Machine-learning estimates (not first-principles results).

Ca6Nb2O11 in P1, no. 1 by ML-r2SCAN meta-GGA => magnitude of the piezoelectric charge constant under hydrostatic pressure 1.04 pC/N
Sb(HPtO2)3 in R3m, no. 160 by ML-r2SCAN meta-GGA => magnitude of the piezoelectric charge constant under hydrostatic pressure 8.59 pC/N
Cu2B2SeSO2 in Cc, no. 9 by ML-r2SCAN meta-GGA => magnitude of the piezoelectric charge constant under hydrostatic pressure 2.10 pC/N
MgSc2O4 in R3m, no. 160 by ML-r2SCAN meta-GGA => magnitude of the piezoelectric charge constant under hydrostatic pressure 0.49 pC/N
Sm2Be2ZrO7 in P-421m, no. 113 by ML-r2SCAN meta-GGA => magnitude of the piezoelectric charge constant under hydrostatic pressure 0.23 pC/N
Tl2BeGeTe4 in I-42m, no. 121 by ML-r²SCAN+rVV10 and r²SCAN => magnitude of the piezoelectric charge constant under hydrostatic pressure 0.38 pC/N
Al3Cd2GaAg4Se10 in Cm, no. 8 by ML-r²SCAN+rVV10 and r²SCAN => magnitude of the piezoelectric charge constant under hydrostatic pressure 0.58 pC/N
MgCdAg4Ge2Te8 in P2, no. 3 by ML-r2SCAN meta-GGA => magnitude of the piezoelectric charge constant under hydrostatic pressure 0.31 pC/N
K7NaLi8Ge8O24 in Amm2, no. 38 by ML-r2SCAN meta-GGA => magnitude of the piezoelectric charge constant under hydrostatic pressure 0.39 pC/N
Ag2BAlSe4 in P1, no. 1 by ML-r²SCAN+rVV10 and r²SCAN => magnitude of the piezoelectric charge constant under hydrostatic pressure 0.95 pC/N
Ge3ZrO8 in P1, no. 1 by ML-r2SCAN meta-GGA => magnitude of the piezoelectric charge constant under hydrostatic pressure 3.10 pC/N
NbBiS4 in I222, no. 23 by ML-r²SCAN+rVV10 and r²SCAN => magnitude of the piezoelectric charge constant under hydrostatic pressure 1.79 pC/N
GeZrSi2O8 in I-4m2, no. 119 by ML-r2SCAN meta-GGA => magnitude of the piezoelectric charge constant under hydrostatic pressure 0.00 pC/N
SrGaON in Pca21, no. 29 by ML-r2SCAN meta-GGA => magnitude of the piezoelectric charge constant under hydrostatic pressure 0.82 pC/N
BaP in P-62m, no. 189 by ML-r²SCAN+rVV10 and r²SCAN => magnitude of the piezoelectric charge constant under hydrostatic pressure 0.08 pC/N
AgPN2 in I-42d, no. 122 by ML-r2SCAN meta-GGA => magnitude of the piezoelectric charge constant under hydrostatic pressure 0.00 pC/N
Mg4MnSe5 in Cm, no. 8 by ML-r²SCAN+rVV10 and r²SCAN => magnitude of the piezoelectric charge constant under hydrostatic pressure 0.16 pC/N
AgCaAsO4 in I-4, no. 82 by ML-r2SCAN meta-GGA => magnitude of the piezoelectric charge constant under hydrostatic pressure 0.00 pC/N
SiAg8PbWS11 in P63mc, no. 186 by ML-r2SCAN meta-GGA => magnitude of the piezoelectric charge constant under hydrostatic pressure 1.37 pC/N
UCr3GeO13 in R3c, no. 161 by ML-r2SCAN meta-GGA => magnitude of the piezoelectric charge constant under hydrostatic pressure 1.83 pC/N
ZnInGaSe3S in P1, no. 1 by ML-r²SCAN+rVV10 and r²SCAN => magnitude of the piezoelectric charge constant under hydrostatic pressure 0.43 pC/N
Th(CO3)(OH)2 in P21, no. 4 by ML-r2SCAN meta-GGA => magnitude of the piezoelectric charge constant under hydrostatic pressure 3.60 pC/N
In2BiF9 in P321, no. 150 by ML-r2SCAN meta-GGA => magnitude of the piezoelectric charge constant under hydrostatic pressure 0.15 pC/N
AlGa3Ag2TeSe2O4 in I-4 by ML-r²SCAN+rVV10 and r²SCAN => magnitude of the piezoelectric charge constant under hydrostatic pressure 0.23 pC/N
Mg4Ga6B2Te13S3 in P3m1, no. 156 by ML-r²SCAN+rVV10 and r²SCAN => magnitude of the piezoelectric charge constant under hydrostatic pressure 3.15 pC/N
Mg2Sc4Bi2O11 in P1 by ML-r2SCAN meta-GGA => magnitude of the piezoelectric charge constant under hydrostatic pressure 12.34 pC/N
CsCuZnHfS4 in C2 by ML-r²SCAN+rVV10 and r²SCAN => magnitude of the piezoelectric charge constant under hydrostatic pressure 1.21 pC/N
BiEu2InO6 in R3, no. 146 by ML-r2SCAN meta-GGA => magnitude of the piezoelectric charge constant under hydrostatic pressure 7.63 pC/N
LaCd2O2(AsO4) in Cmc21, no. 36 by ML-r2SCAN meta-GGA => magnitude of the piezoelectric charge constant under hydrostatic pressure 1.51 pC/N
Zn2SeO in P4mm by ML-r²SCAN+rVV10 and HSE06 => magnitude of the piezoelectric charge constant under hydrostatic pressure 2.20 pC/N
GaVOSe3 in P1 by ML-r2SCAN meta-GGA => magnitude of the piezoelectric charge constant under hydrostatic pressure 8.33 pC/N
Ag2GeS3 in Cmc21, no. 36 by ML-r2SCAN meta-GGA => magnitude of the piezoelectric charge constant under hydrostatic pressure 2.06 pC/N